| compound | space group | case | method | remark | result |
|---|---|---|---|---|---|
| Ba1 O12 Ru6 | P1 | - | ML-DFT (r2SCAN) | - | shear modulus 61 GPa |
| AlGaSb (Al fraction 0.875)/InGaP (In fraction 0.8125) interface, coherently strained to (001)-oriented In0.5625Al0.4375As | - | - | ML-HSE06 + spin-orbit coupling | this method failed a lab check | valence-band edge of the first layer above that of the second layer 0.8 eV |
| Al2 C10 Os6 Ta1 V3 | P3m1 | - | ML-r2SCAN+rVV10 | - | compression modulus 329 GPa |
| InGaP (In fraction 0.25)/SiGe (Ge fraction 0.25) interface, coherently strained to (110)-oriented Si0.25Ge0.75 | - | - | ML-HSE06 + spin-orbit coupling | this method failed a lab check | valence-band edge of the first layer above that of the second layer -0.4 eV |
| amorphous Si58B34Zr8 oxide | - | - | ML-DFT (r2SCAN) | a learned potential made the glass | total dielectric constant (electronic + ionic) 4.3 |
| La1 Li1 O2 | P3m1 | - | ML-DFT (r2SCAN) | - | heat of formation -3.0 eV per atom |
| As1 Cs16 O32 Sn7 | Cm | - | ML-hybrid DFT (HSE06) | - | predicted energy gap 2.4 eV |
| Si(100)/Sc5Si3 interface, with interfacial Ca | - | - | ML-DFT (r2SCAN) | - | interfacial energy γ 0.7 J m-2 |
| GaN/In0.375Al0.5Ga0.125P interface, coherently strained to (0001)-oriented GaN | - | - | ML-HSE06 + spin-orbit coupling | this method failed a lab check | valence-band edge of the first layer above that of the second layer -0.3 eV |
| As2 Be1 | I4_122 | - | ML-DD-RSH-CAM with spin-orbit coupling | - | predicted energy gap 1.1 eV |
| F12 Mg1 Ni1 Zr2(0001) surface | R-3 | from the bulk band edges | ML-r2SCAN+U | - | E_vac − E_VBM 9.9 eV |
| amorphous Hf0.62Ga0.26Al0.12O1.27N0.36 | - | - | ML-r2SCAN+rVV10 | a learned potential made the glass | energy of formation ΔEf -2.8 eV per atom |
| monolayer ZrSe3 contacted by Pb(100) | - | - | ML-r2SCAN+rVV10 with HSE06 band edges | this method failed a lab check | n-type barrier height 0.4 eV |
| amorphous Si0.92Zr0.08O0.8N0.8 | - | - | ML-DFT (r2SCAN) | a learned potential made the glass | total dielectric constant (electronic + ionic) 7.2 |
| Mg1 Te1 | R-3m | pair of Te_Mg and Mg_Te antisite defects, charge: 0 | ML-DFT (r2SCAN) | - | formation energy of a close antisite pair 4.8 eV |
| SiGe(100)/Ca5Si3 interface | - | - | ML-r2SCAN with HSE06 band edges | this method failed a lab check | n-type barrier height 0.6 eV |